Machine-learning estimates, not calculations

estimated r2SCAN+rVV10 predicts that P-3m1 CaCd2As2(0001) on Fmmm Rb2P3(111) has a separation work of 0.49 J m-2.